Estimated by a model fitted to DFT

interface between Mg(0001) and WC-ended W2C(110) (ζ-Fe2N structure); estimated r2SCAN+rVV10 (remark: this method has passed no lab check, and failed one on pairs that react); work of separation W_sep: 2.83 J/m2